Estimates, from a fitted model

ML-estimated volume per atom [Å³/atom]
Ce3RuBr3 | 30
SrNiAsHO5 | 11.8
AgPH6C2Se2O2 | 13.2
Ba1.5876Be0.1764H2.529I | 24
LiTa3O5 | 11.3
TlNdTeO3 | 19.0
NdFe5IO11 | 12.4
lithium thulium oxide | 12.4
Ho3Ga12Ru4 | 16.7
FeNiAs2S6 | 19.7
K7C6SICl2O3 | 23
CSeNF5 | 15.2
CPO2NMo2 | 11.9
Ca2BP2F | 19.3
HgH3C5NCl2O2 | 13.7
AgCs3I | 62